Estimates for ideal, clean interfaces

At the ML-r2SCAN+rVV10 level, Ta5Si3(110) (I4/mcm) grown on Hf3Te2(001) (I4/mmm) shows a work of separation W_sep of 1.5 J m⁻².
According to ML-r2SCAN+rVV10, ErMg(100) (Pm-3m) grown on Ir2P(110) (Fm-3m) has a work of separation W_sep of 4.25 J m⁻².
At the ML-r2SCAN+rVV10 level, Al(001)/La2SiO5(100) (remark: this method failed a lab check: a work of adhesion's change between two substrates) shows a work of separation W_sep of 0.92 J m⁻².
At the ML-r2SCAN+rVV10 level, W(111) (Im-3m) grown on SrTiN2(001) (P4/nmm) (remark: this method failed a lab check: work of separation) shows a work of separation W_sep of 2.07 J m⁻².
At the ML-r2SCAN+rVV10 level, I4/mmm TiAl3(112) on Pna21 LiB3O5(210) (remark: this method failed a lab check: work of separation) shows a work of separation W_sep of 0.97 J m⁻².
According to ML-r2SCAN+rVV10, Ti2AlN(0001) (P63/mmc) grown on TaRu(101) (P4/mmm) has a work of separation W_sep of 4.92 J m⁻².
At the ML-r2SCAN+rVV10 level, Fd-3m Si(111) on R-3m RbErO2(10-14) shows a work of separation W_sep of 1.32 J m⁻².
At the ML-r2SCAN+rVV10 level, Te2O5(10-1) (P21) grown on PtF4(010) (Fdd2) shows a work of separation W_sep of 0.66 J m⁻².
According to ML-r2SCAN+rVV10, HoHg(100) (Pm-3m) grown on MoO2(10-1) (P21/c) has a work of separation W_sep of 3.56 J m⁻².
At the ML-r2SCAN+rVV10 level, HfW2(100) (Fd-3m) grown on GeS(001) (Pnma) (remark: this method failed a lab check: work of separation) shows a work of separation W_sep of 3.27 J m⁻².
At the ML-r2SCAN+rVV10 level, ScSi(010) (Cmcm) grown on Nb5Te4(100) (I4/m) shows a work of separation W_sep of 0.7 J m⁻².
According to ML-r2SCAN+rVV10, Sc(0001)/corundum-structured In2O3(11−20) (remark: this method failed a lab check: a work of adhesion's change between two substrates) has a work of separation W_sep of 5.75 J m⁻².
At the ML-r2SCAN+rVV10 level, CoF2(100) (P42/mnm) grown on CdTe(100) (F-43m) shows a work of separation W_sep of 0.42 J m⁻².
At the ML-r2SCAN+rVV10 level, Ba2Nb5O9(001) (P4/mmm) grown on RuSb2(110) (Pnnm) (remark: this method failed a lab check: work of separation) shows a work of separation W_sep of 1.05 J m⁻².
According to ML-r2SCAN+rVV10, YGe3(010) (Cmcm) grown on AlP(100) (F-43m) (remark: this method failed a lab check: work of separation) has a work of separation W_sep of 2.48 J m⁻².
According to ML-r2SCAN+rVV10, ThTe(110) (Pm-3m) grown on BiFeO3(11-20) (R3c) (remark: this method failed a lab check: work of separation) has a work of separation W_sep of 3.55 J m⁻².
According to ML-r2SCAN+rVV10, Hf2Si(001) (I4/mcm) grown on Ca3AsN(100) (Pnma) (remark: this method failed a lab check: work of separation) has a work of separation W_sep of 1.16 J m⁻².
At the ML-r2SCAN+rVV10 level, TiIr3(110) (Pm-3m) grown on AlSb(110) (F-43m) (remark: this method failed a lab check: work of separation) shows a work of separation W_sep of 3.12 J m⁻².
According to ML-r2SCAN+rVV10, Ta2C(01-11) (P-3m1) grown on SrAg5(10-10) (P6/mmm) has a work of separation W_sep of 2.15 J m⁻².
At the ML-r2SCAN+rVV10 level, Au(110) (Fm-3m) grown on Pd(110) (Fm-3m) shows a work of separation W_sep of 3.07 J m⁻².
At the ML-r2SCAN+rVV10 level, ThIr5(0001) (P6/mmm) grown on Mg(0001) (P63/mmc) shows a work of separation W_sep of 4.5 J m⁻².
At the ML-r2SCAN+rVV10 level, R-3c Ga2O3(0001) on P-3m1 Er2O2Se(0001) shows a work of separation W_sep of 1.17 J m⁻².
According to ML-r2SCAN+rVV10, Ce(111)/IrSi(011) (remark: this method has passed no lab check, and failed one on pairs that react) has a work of separation W_sep of 3.7 J m⁻².
According to ML-r2SCAN+rVV10, Ag2BaSnSe4(001) (I222) grown on NaI(100) (Fm-3m) has a work of separation W_sep of 0.22 J m⁻².
According to ML-r2SCAN+rVV10, Ni2Ge(001) (Pnma) grown on MgWO4(110) (P2/c) (remark: this method failed a lab check: work of separation) has a work of separation W_sep of 1.35 J m⁻².
According to ML-r2SCAN+rVV10, NdGa2(10-12) (P6/mmm) grown on ZrO2(110) (Pca21) (remark: this method failed a lab check: work of separation) has a work of separation W_sep of 1.83 J m⁻².
According to ML-r2SCAN+rVV10, HoMg(100) (Pm-3m) grown on MoSi2(110) (I4/mmm) has a work of separation W_sep of 3.05 J m⁻².
According to ML-r2SCAN+rVV10, ZrTe(10-10) (P-6m2) grown on TiC(100) (Fm-3m) has a work of separation W_sep of 0.38 J m⁻².
At the ML-r2SCAN+rVV10 level, LiPb(11-20) (R-3m) grown on Mo3B2(110) (P4/mbm) shows a work of separation W_sep of 2.43 J m⁻².
According to ML-r2SCAN+rVV10, LiBr(110) (Fm-3m) grown on Cu3VS4(110) (P-43m) has a work of separation W_sep of 0.67 J m⁻².
At the ML-r2SCAN+rVV10 level, PbTe(100) (Fm-3m) grown on Bi12GeO20(100) (I23) shows a work of separation W_sep of 0.53 J m⁻².
According to ML-r2SCAN+rVV10, P63/mmc Zr2N2S(0001) on R-3m NaRhO2(10-14) has a work of separation W_sep of 1.73 J m⁻².